# A fitted model's guesses for possibly hypothetical materials (not calculations)

According to ML-r2SCAN, Al5Sb3Te3 (space group P2221) has a formation energy of -0.39 eV/atom.